Neural-network predictions for known or invented materials.

1. BaCuVO4(OH) (P2_12_12_1): ML-DFT (r2SCAN) electron mass (along c) 12 m_e
2. Li2ThWN4 (Pc): ML-DFT (r2SCAN) electron mass (along c) 1.3 m_e
3. KAl(GaH4)4 (Fddd): ML-DFT (r2SCAN) electron mass (along c) 1.0 m_e
4. KNaBe2F6 (C2/c): ML-r2SCAN+rVV10 electron mass (along c) 0.6 m_e
5. LiCl (lithium chloride) (P6_3/mmc): ML-r2SCAN+rVV10 electron mass (along c) 0.5 m_e
6. Ca2ScSbO6 (I4/m): ML-r2SCAN+U electron mass (along c) 0.6 m_e
7. LiNiF6 (F222): ML-DFT (r2SCAN) electron mass (along c) 8 m_e
8. Pb10(O2)(VO4)6 (P-3): ML-DFT (r2SCAN) electron mass (along c) 6 m_e
9. Al4As2Se3 (P2_1): ML-r2SCAN+rVV10 electron mass (along c) 0.5 m_e
10. K2Au3S2I (P1): ML-r2SCAN+rVV10 electron mass (along c) 0.5 m_e
11. CaTeO4 (calcium tellurate) (I4_1/a): ML-DFT (r2SCAN) electron mass (along c) 0.6 m_e
12. TlInCl4 (P2_1/c): ML-r2SCAN+rVV10 electron mass (along c) 1.2 m_e